Estimated by a model fitted to DFT

{"formula": "4H-SiC", "sg": "P63mc", "case": "nearest-neighbor pair of Ba on the C site and an Ag_Si substitution", "xc": "ML-estimated HSE06", "energy lowering upon pairing, Ag_Si(-1) + Ba_C(0) → Ag_Si–Ba_C(-1) [eV]": 3.11}
{"formula": "cubic InP", "sg": "F-43m", "case": "N_i defect as a nearest neighbour of Hf on the In sublattice", "xc": "surrogate HSE06", "binding energy at E_F = the conduction band's bottom [eV]": 0.94}
{"formula": "monoclinic ZrO2", "case": "In on Zr's site next to Si on Zr's site", "xc": "surrogate HSE06", "binding energy (positive if they attract) (Fermi level at the conduction band's bottom) [eV]": -0.1}
{"formula": "alpha-Al2O3", "sg": "R-3c", "case": "complex of C in place of one O atom and Fe at an Al site", "xc": "estimated HSE06", "pair binding energy at total charge +6 [eV]": 0.63}
{"formula": "InGaZnO4", "sg": "P2/m", "case": "Ba atom occupying a Zn site paired with N at an O site, an ordered alloy", "xc": "ML-predicted HSE06", "binding energy at E_F = the conduction band's bottom [eV]": -0.17}
{"formula": "baddeleyite-type HfO2", "case": "In on Hf's site next to interstitial Fe", "xc": "ML-predicted HSE06", "charge-conserving binding energy for In_Hf(-1) + Fe_i(-1) → In_Hf–Fe_i(-2) [eV]": 0.19}
{"formula": "monoclinic Ga2O3", "case": "Be_Ga-Cr_i pair", "xc": "ML-predicted HSE06", "energy released by the reaction Be_Ga(-1) + Cr_i(+2) → Be_Ga–Cr_i(+1) [eV]": 1.69}
{"formula": "α-quartz SiO2", "sg": "P3221", "case": "O on Si's site next to S on O's site", "xc": "ML-predicted HSE06", "energy released by the reaction O_Si(+1) + S_O(0) → O_Si–S_O(+1) [eV]": 3.11}
{"formula": "zircon (ZrSiO4)", "case": "complex of Ti on the Zr site and a Fe_i interstitial", "xc": "ML-estimated HSE06", "complex binding energy, Ti_Zr(0) + Fe_i(+2) → Ti_Zr–Fe_i(+2) [eV]": 0.53}
{"formula": "rutile TiO2", "sg": "P42/mnm", "case": "substitutional Ge on the Ti sublattice next to a Fe interstitial", "xc": "ML-estimated HSE06", "stabilization energy of the pair in Ge_Ti(0) + Fe_i(+2) → Ge_Ti–Fe_i(+2) [eV]": 0.15}
{"formula": "hafnon, HfSiO4", "case": "Cl on O's site next to Ti on Hf's site", "xc": "ML-predicted HSE06", "binding energy with pair and constituents neutral [eV]": 3.73}
{"formula": "cubic BAs", "sg": "F-43m", "case": "Mn substituting for B next to interstitial Cu", "xc": "surrogate HSE06", "binding energy (positive if they attract) (Fermi level at the valence band's top) [eV]": 0.49}